Formula; Symmetry; Method; Electronic dielectric permittivity ε_el (r2SCAN meta-GGA)
tetragonal ZrLiON; P4/mmm; ML-r²SCAN; 7.7